Estimates for ideal, clean interfaces

Q: What does surrogate r2SCAN+rVV10 give for PdGa(100) grown on SrS(100) (remark: this method failed a lab check: work of separation)?
A: The ideal work of separation is 0.8 J/m2.